Estimates from a network trained on simulations (not first-principles results).

- tetragonal Sc₁₅Ti₁₀Nb₂In₁₂Ga₃ (P4/mmm, #123): ML-r2SCAN ρ × λ (best axis) 28.3 ×10⁻¹⁶ Ω m²
- rhombohedral SbAsP₂ (R3m, #160): ML-r2SCAN+rVV10 ρ × λ (best axis) 53.1 ×10⁻¹⁶ Ω m²
- orthorhombic Hf₄In₆SbAsC₄ (Cmce, #64): ML-r2SCAN ρ × λ (best axis) 17.7 ×10⁻¹⁶ Ω m²
- orthorhombic ZrNi₂TeAu₂ (Cmce, #64): ML-r2SCAN+rVV10 ρ × λ (best axis) 15.5 ×10⁻¹⁶ Ω m²
- monoclinic Ba₂ScAl₂Ge₄ (C2/m, #12): ML-r2SCAN+rVV10 ρ × λ (best axis) 21.7 ×10⁻¹⁶ Ω m²
- tetragonal Sr₂Y₂VGa₈Si₆Au (P4mm, #99): ML-r2SCAN ρ × λ (best axis) 19.7 ×10⁻¹⁶ Ω m²
- monoclinic Hf₂Ti₃Si₄ (P2₁/c, #14): ML-r2SCAN ρ × λ (best axis) 16.1 ×10⁻¹⁶ Ω m²
- tetragonal Ti₃CoN₂ (P4/mmm, #123): ML-r2SCAN ρ × λ (best axis) 12.2 ×10⁻¹⁶ Ω m²
- rhombohedral Ti₈As₃NS₃ (R3̄m, #166): ML-r2SCAN ρ × λ (best axis) 19.7 ×10⁻¹⁶ Ω m²
- monoclinic La₃MoCr₃ (C2/m, #12): ML-r2SCAN ρ × λ (best axis) 23.1 ×10⁻¹⁶ Ω m²
- monoclinic Ho₅SiSe₅ (C2/m, #12): ML-r2SCAN ρ × λ (best axis) 32.1 ×10⁻¹⁶ Ω m²
- tetragonal BaNb₅O₈ (P4/m, #83): ML-r2SCAN ρ × λ (best axis) 28.1 ×10⁻¹⁶ Ω m²
- HfB2Pt9 (P4/mmm): ML-r2SCAN ρ × λ (best axis) 14.0 ×10⁻¹⁶ Ω m²
- monoclinic RaSi₂Sb₂ (C2/m, #12): ML-r2SCAN ρ × λ (best axis) 168 ×10⁻¹⁶ Ω m²
- monoclinic Sc₂ZrCo₂ (C2/c, #15): ML-r2SCAN ρ × λ (best axis) 16.2 ×10⁻¹⁶ Ω m²
- orthorhombic Rh₃Al₂Ge (Cmmm, #65): ML-r2SCAN ρ × λ (best axis) 9.5 ×10⁻¹⁶ Ω m²
- trigonal YAuRhIn (P3̄m1, #164): ML-r2SCAN ρ × λ (best axis) 11.9 ×10⁻¹⁶ Ω m²
- orthorhombic Sr₅PdLi₂ (Pbam, #55): ML-r2SCAN ρ × λ (best axis) 28.8 ×10⁻¹⁶ Ω m²
- PdIrTe4 (P2/m): ML-r2SCAN+rVV10 ρ × λ (best axis) 17.3 ×10⁻¹⁶ Ω m²
- trigonal CoCr₄Te₈ (P3̄m1, #164): ML-r2SCAN ρ × λ (best axis) 34.0 ×10⁻¹⁶ Ω m²
- orthorhombic TiNi₆Ge₆ (Cmmm, #65): ML-r2SCAN ρ × λ (best axis) 11.6 ×10⁻¹⁶ Ω m²
- tetragonal Ca₂Zn₃GaSi₄ (P4̄m2, #115): ML-r2SCAN ρ × λ (best axis) 14.4 ×10⁻¹⁶ Ω m²
- hexagonal TaAu₈ (P6₃/m, #176): ML-r2SCAN ρ × λ (best axis) 12.7 ×10⁻¹⁶ Ω m²
- orthorhombic Hf₄B₃Rh (Pmmm, #47): ML-r2SCAN ρ × λ (best axis) 10.8 ×10⁻¹⁶ Ω m²
- orthorhombic MoRu₂Au₈ (Amm2, #38): ML-r2SCAN ρ × λ (best axis) 13.1 ×10⁻¹⁶ Ω m²
- monoclinic NiAuZn (P2₁/m, #11): ML-r2SCAN ρ × λ (best axis) 9.0 ×10⁻¹⁶ Ω m²
- orthorhombic Cu₅Zn₆ (Immm, #71): ML-r2SCAN ρ × λ (best axis) 8.3 ×10⁻¹⁶ Ω m²
- Zn2Au2Ga3 (C2/m): ML-r2SCAN ρ × λ (best axis) 9.9 ×10⁻¹⁶ Ω m²
- orthorhombic NbPd₂Y (Cmcm, #63): ML-r2SCAN ρ × λ (best axis) 11.5 ×10⁻¹⁶ Ω m²
- monoclinic SrCu₂Co₂ (C2/c, #15): ML-r2SCAN ρ × λ (best axis) 19.2 ×10⁻¹⁶ Ω m²
- rhombohedral Sr₃Pd₂O₉ (R3̄c, #167): ML-r2SCAN ρ × λ (best axis) 43.0 ×10⁻¹⁶ Ω m²
- tetragonal Sn₂NiRu (P4/mmm, #123): ML-r2SCAN ρ × λ (best axis) 15.4 ×10⁻¹⁶ Ω m²